Surrogate-model predictions

According to ML-r2SCAN+rVV10, the Ru(10-10)/Au(100) interface has a work of separation of 3.4 J/m². According to ML-r2SCAN+rVV10, the TiGe2(001)/hexagonal CdSe(0001)A interface (remark: this method failed a lab check: work of separation) has a work of separation of 0.99 J/m². According to ML-r2SCAN+rVV10, the Sr2NBr(0001)/La3TaO7(110) interface has a work of separation of 0.82 J/m². According to ML-r2SCAN+rVV10, the WTe2(001)/Ho(0001) interface has a work of separation of 1.79 J/m². At the ML-r2SCAN+rVV10 level, the Co2MnGa(110)/YScO3(001) interface (remark: this method failed a lab check: work of separation) shows a work of separation of 2.09 J/m². At the ML-r2SCAN+rVV10 level, the Pt(100)/BaNb4O6(001) interface shows a work of separation of 2.31 J/m². At the ML-r2SCAN+rVV10 level, the CuSe2(001)/Ag3Sn(100) interface shows a work of separation of 1.1 J/m². At the ML-r2SCAN+rVV10 level, the Ir(100)/Mg(0001) interface shows a work of separation of 4.5 J/m². According to ML-r2SCAN+rVV10, Fd-3m HfMo2(110) on P-4m2 Ga2AsP(100) [zincblende (110)] (remark: this method failed a lab check: work of separation) has a work of separation of 3.52 J/m². At the ML-r2SCAN+rVV10 level, the CoSi2(111)/BaAgSb(0001) interface (remark: this method failed a lab check: work of separation) shows a work of separation of 0.88 J/m². At the ML-r2SCAN+rVV10 level, the Co2AlSi2(0001)/V3Ge(100) interface shows a work of separation of 3.86 J/m². At the ML-r2SCAN+rVV10 level, the ZrTe(11-20)/Hf(10-11) interface shows a work of separation of 2.53 J/m². According to ML-r2SCAN+rVV10, the WB2(0001)/SrSn(010) interface has a work of separation of 1.86 J/m². At the ML-r2SCAN+rVV10 level, the SrPd2(100)/Bi2Al4O9(001) interface (remark: this method failed a lab check: work of separation) shows a work of separation of 2.38 J/m². At the ML-r2SCAN+rVV10 level, the V3Si(110)/hexagonal La(0001) interface shows a work of separation of 2.93 J/m². At the ML-r2SCAN+rVV10 level, the ZrSi2(010)/Hf2Ge(101) interface shows a work of separation of 3.51 J/m². According to ML-r2SCAN+rVV10, Fm-3m PbTe(100) on P4/nmm ThOS(001) has a work of separation of 0.39 J/m². At the ML-r2SCAN+rVV10 level, the TbAs(100)/MoC(10-10) interface shows a work of separation of 2.23 J/m². At the ML-r2SCAN+rVV10 level, the Co2Si(001)/Fe3O4(100) interface shows a work of separation of 2.54 J/m². At the ML-r2SCAN+rVV10 level, the Ti3O(0001)/Er(10-10) interface shows a work of separation of 3.24 J/m². According to ML-r2SCAN+rVV10, the In(001)/TiO2(101) (P42/mnm) interface (remark: this method failed a lab check: work of separation) has a work of separation of 0.59 J/m². At the ML-r2SCAN+rVV10 level, P-6m2 NbN(10-10) on Fd-3m PrMg2(110) shows a work of separation of 2.7 J/m². At the ML-r2SCAN+rVV10 level, the V3Si(100)/LaH2(111) interface shows a work of separation of 2.26 J/m². At the ML-r2SCAN+rVV10 level, the Ti2AlN(0001)/FeNi3(111) interface shows a work of separation of 5.58 J/m².